Estimated by a model fitted to DFT

ML-predicted r²SCAN+rVV10 predicts that Sn (100)/KAs (010) (remark: this method failed a lab check: work of separation) has a work of separation of 0.32 J/m². ML-predicted r²SCAN+rVV10 predicts that bcc W (110)/Ni$_{2}$B (110) has a work of separation of 5.2 J/m². ML-predicted r²SCAN+rVV10 gives Sr$_{2}$NI (0001)/TlInSe$_{2}$ (100) a work of separation of 0.56 J/m². ML-predicted r²SCAN+rVV10 gives Ni$_{2}$B (101)/AlInAs$_{2}$ (100) [zincblende (110)] (remark: this method failed a lab check: work of separation) a work of separation of 2.55 J/m². ML-predicted r²SCAN+rVV10 gives Pd$_{4}$S (100)/Bi$_{2}$SiO$_{5}$ (100) (remark: this method failed a lab check: work of separation) a work of separation of 1.68 J/m². ML-predicted r²SCAN+rVV10 gives Mo$_{2}$N (101)/CaHBr (001) (remark: this method failed a lab check: work of separation) a work of separation of 0.5 J/m². ML-predicted r²SCAN+rVV10 predicts that Ga (100)/ZrSiSe (001) has a work of separation of 0.47 J/m². ML-predicted r²SCAN+rVV10 predicts that Y$_{4}$C$_{5}$ (010)/K$_{2}$Se$_{3}$ (110) (remark: this method failed a lab check: work of separation) has a work of separation of 2.04 J/m².